the junction between GaAs and HgZnS (Hg content 37.5%), pseudomorphic on GaAs(001) was studied in ML-HSE06 + SOC (remark: this method failed a lab check), where its valence band discontinuity ΔE$_{v}$ (positive if higher in GaAs) equals 1.02 eV.
The (02-21) surface of Sc8CdIn6Pt (space group P3) was studied in ML-r2SCAN, where its surface energy γ equals 1.22 J/m2.
Within ML-r2SCAN, the (201) surface plane of Ba3 O5 Si1 (space group P4/ncc) (from the bulk band edges) is found to have a valence band maximum below the vacuum level of 3.58 eV.
Within ML-GW (G0W0 from r²SCAN), Cd8Zn3SnSe12 (space group P1) is found to have a predicted energy gap of 1.27 eV.
Within ML-r2SCAN, Al6 Au3 Cu9 Ga1 Sr1 (space group C2) is found to have an ω$_{p}$ of 4.60 eV.
a film of K(110) on rutile-structured MgF$_{2}$(110) was studied in ML-r²SCAN+rVV10 (remark: this method failed a lab check), where its work of separation W$_{sep}$ equals 0.44 J/m2.
MgNi2Bi (space group Amm2) was studied in ML-r²SCAN+rVV10, where its formation energy from the elements equals 0.00 eV/atom.
Within ML-r2SCAN, Ca4Rh7Sn6 (space group Im-3m) is found to have an ω$_{p}$ of 2.90 eV.
Mg1 Mo2 O7 (space group P2$_{1}$/m) was studied in ML-r2SCAN, where its predicted energy gap equals 3.72 eV.
Within ML-HSE06, amorphous S$_{63}$Si$_{16}$Sb$_{12}$Te$_{9}$ (remark: a learned potential made the glass) is found to have a predicted band gap excluding tail states of 2.44 eV.
Within ML-r2SCAN, crystalline VWC2 on amorphous ZrO2 with 2 O/nm² between them (remark: a learned potential made the glass) is found to have an unrelaxed W$_{ad}$ of 2.76 J/m2.
S$_{\mathrm{i}}$ in In1 Rb2 S8 Sb2 Y1 (space group P2$_{1}$) was studied in ML-r²SCAN+rVV10 with HSE06 band edges (remark: further charges may be stable), where its acceptor ionization energy (−/0) equals 1.83 eV.
Within ML-r²SCAN+rVV10, C$_{22}$H$_{24}$HgN$_{6}$O$_{10}$ (space group P$\bar{1}$) is found to have a conduction-band effective mass of 8.9 m_0.
amorphous Si59Ta41 oxide was studied in ML-r²SCAN+rVV10 (remark: a learned potential made the glass), where its elastic modulus equals 71 GPa.
the junction between β-(Al$_{0.25}$Ga$_{0.75}$)$_{2}$O$_{3}$ and β-Al$_{0.5}$In$_{0.5}$GaO$_{3}$, pseudomorphic on β-Al$_{1.25}$In$_{0.25}$Ga$_{0.5}$O$_{3}$(010) was studied in an ML model of a dielectric-dependent hybrid + SOC (remark: this method failed a lab check), where its valence band discontinuity ΔE$_{v}$ (positive if higher in β-Al$_{0.5}$Ga$_{1.5}$O$_{3}$) equals -0.19 eV.
Within ML-r²SCAN+rVV10, ordered Cs$_{0.5}$Rb$_{1.5}$Se (space group Pmc2$_{1}$) is found to have a hole effective mass of 2.95 m_0.
Within ML-r²SCAN+rVV10 with HSE06 band edges, a film of Pd(111) on pseudobrookite-structured Ta$_{3}$N$_{5}$(110) is found to have a Schottky barrier height for electrons of 0.81 eV.
The (11-20) surface of Hf2V2Ga3 (space group P6/mmm) was studied in ML-r2SCAN, where its E$_{vac}$ − E$_{F}$ equals 4.46 eV.
Within ML-r²SCAN+rVV10, amorphous Ti28Sn12Se60 (remark: a learned potential made the glass) is found to have an energy of formation from the elements of -0.90 eV/atom.
Within ML-GW (G0W0 from r²SCAN), Al1 K1 O2 (space group I$\bar{4}$2d) is found to have a predicted energy gap of 7.39 eV.
Within ML-r2SCAN, a ZrIr$_{2}$ contact on 6H-SiC(000$\bar{1}$) is found to have an interface energy E$_{int}$ of 1.21 J/m2.
Ba1 Ga1 N1 O1 (space group Pca2$_{1}$) was studied in ML-r²SCAN+rVV10 (remark: without LO-TO splitting), where its highest-frequency Γ mode without LO–TO splitting equals 715 cm^-1.
V$_{\mathrm{Ba}}$ in Ba1 Mn2 Sb2 (space group I4/mmm) (under the most favorable growth conditions for the defect) was studied in ML-r²SCAN with HSE06 band edges (remark: further charges may be stable), where its formation energy for E$_{F}$ in the middle of the band gap equals 0.89 eV.
Within ML-HSE06, amorphous SrO-doped SiO$_{2}$ (18 mol% SrO) (remark: a learned potential made the glass) is found to have a predicted band gap including tail states of 5.44 eV.
Within ML-r²SCAN+rVV10, 2L-Ga$_{2}$S$_{3}$ (SG 2) (remark: this method failed a lab check) is found to have an ideal work of separation of 0.275 J/m2.
Fe1 K1 O6 P2 Tl1 (space group Pbam) was studied in ML-HSE06, where its formation energy from the elements equals -2.02 eV/atom.
The (12$\bar{2}$) surface plane of C$_{5}$H$_{4}$ (space group P2$_{1}$/m) (from the bulk band edges) was studied in ML-HSE06, where its valence band maximum below the vacuum level equals 5.73 eV.
The (119) surface plane of Fe6 Ga9 Mg25 (space group Fmmm) was studied in ML-r²SCAN+rVV10, where its E$_{vac}$ − E$_{F}$ equals 3.79 eV.
Li1 P1 S4 Sr1 (space group P31c) was studied in ML-r2SCAN, where its r2SCAN electronic dielectric constant equals 4.15.
Within ML-r2SCAN, Np5 O12 Sr10 (space group R$\bar{3}$m) is found to have a direction-averaged coefficient of linear thermal expansion (CLTE) at 300 K of 12.3 ppm/°C.
monolayer ZrS3 on IrTe2 was studied in ML-r²SCAN+rVV10 with HSE06 band edges (remark: this method failed a lab check), where its Schottky barrier height for electrons equals 0.43 eV.
Within ML-r2SCAN, the (130) surface plane of B4 Ca1 Ir2 Rh2 (space group P$\bar{4}$) is found to have an E$_{vac}$ − E$_{F}$ of 4.52 eV.